* rhombohedral NiGeB2O6 (space group R-3, No. 148): ML-HSE electronic polarizability 9 Å³ per formula unit
* monoclinic Ba2Si6PW3NO24 (space group Pc, No. 7): ML-HSE electronic polarizability 41 Å³ per formula unit
* La2NpO6 (space group C2/m): ML-r²SCAN electronic polarizability 18 Å³ per formula unit
* orthorhombic SnGaSbO6 (space group Pnc2, No. 30): ML-r²SCAN electronic polarizability 12 Å³ per formula unit
* triclinic SrGeB2S6 (space group P1, No. 1): ML-HSE electronic polarizability 27 Å³ per formula unit
* TbHP4O12 (space group P21/c): ML-HSE electronic polarizability 18 Å³ per formula unit
* rhombohedral CsIF6 (space group R-3m, No. 166): ML-HSE electronic polarizability 10 Å³ per formula unit
* tetragonal V4NbTaBaO15 (space group I4_1md, No. 109): ML-HSE electronic polarizability 39 Å³ per formula unit